# Predictions of a model fitted to DFT

Q: What does ML-r²SCAN give for YHf₃N₅ in No. 19?
A: The hole polaron stabilization energy is 84 meV.

Task: estimate the ML-r2SCAN+rVV10 result for amorphous B65Ti24H11 at 2.139 g/cm³ (remark: a learned potential made the glass; the potential biases the coordination).
Answer: mean coordination 6.8

Q: What does ML-r²SCAN give for Hf4ZnC2As in P-6m2?
A: The Im(ε) at 633 nm is 11.2.

Task: estimate the ML-r²SCAN result for Fe3Rh4Sn in P4/mmm.
Answer: resistivity scaling figure of merit ρλ for the best axis 15.0 ×10⁻¹⁶ Ω m²